Properties predicted by machine learning for known or invented materials:

## AgHo(CO3)2 (P-1)
ML-HSE06 hybrid DFT results
remark: 4f levels left out
estimated band gap: 4.7 eV

## tetragonal Rb2TeBr6 (No. 84)
ML-r2SCAN+rVV10 results
E_form: -1.2 eV per atom

## amorphous Y–Hf–Ti–O (16.2 at.% Y, 14.4 at.% Hf, 5.4 at.% Ti and 64 at.% O)
ML-r2SCAN meta-GGA results
remark: a learned potential made the glass
static dielectric constant: 20

## tetragonal BeSi5As2 (No. 115)
ML-r2SCAN meta-GGA results
E_form: -0.1 eV per atom

## trigonal Ca6Pd2Ag (No. 162)
ML-r2SCAN meta-GGA results
estimated band gap: 0.0 eV

## interface between largely disordered TiZn and a-ZrO2
ML-r2SCAN meta-GGA results
remark: a learned potential made the glass
unrelaxed work of separation: 3.6 J m-2

## amorphous Zn–In–Y–Si–O (15.6 at.% Zn, 15.2 at.% In, 7.2 at.% Y, 4.2 at.% Si and 57.7 at.% O)
ML-r2SCAN+rVV10 results
remark: a learned potential made the glass
mass density (ρ): 5.7 g/cc

## Pd(001) on Si-ended V3Si(111) (A15 structure)
ML-r2SCAN+rVV10 results
remark: this method failed a lab check
work of separation: 4.6 J m-2

## monoclinic Sr3Zn2PbSe6 (No. 11)
ML-r2SCAN+rVV10, without spin-orbit coupling, averaged at 300 K, over all directions results
mean hole effective mass mh*: 0.9 m_0

## tetragonal Y2Pd4Ga3Bi (No. 115)
ML-r2SCAN meta-GGA results
intraband plasma frequency: 4.3 eV

## cubic Li2MgAg(311) (No. 225)
ML-r2SCAN meta-GGA results
work function: 3.2 eV

## amorphous HfNbP (atomic ratio Hf:Nb:P = 66:24:10)
ML-r2SCAN meta-GGA results
remark: a learned potential made the glass; the modulus is about 15% above a fully relaxed glass's
modulus of elasticity in tension: 107 GPa